Learned estimates of DFT results for known or invented materials.

At the ML-r2SCAN+rVV10 level, SnSbTe<sub>2</sub>Pd<sub>3</sub>S (#2) shows a lowest bare plasma energy over all polarisations of 2.27 eV.

At the ML-r2SCAN meta-GGA level, Ba<sub>13</sub>Y<sub>7</sub>Be<sub>2</sub>FeF<sub>51</sub> (#119) shows a negative ratio of transverse to axial strain of 0.327.

According to ML-HSE06 hybrid DFT, Rb<sub>2</sub>Al<sub>2</sub>Zn<sub>3</sub>Te<sub>3</sub>Se<sub>4</sub> (#123) has a reflectivity below the band gap of 0.155.

At the ML-HSE06 hybrid DFT level, Sn<sub>8</sub>Se<sub>3</sub>S<sub>3</sub>O<sub>2</sub> (#1) shows an estimated minimum direct band gap with spin-orbit coupling of 1.26 eV.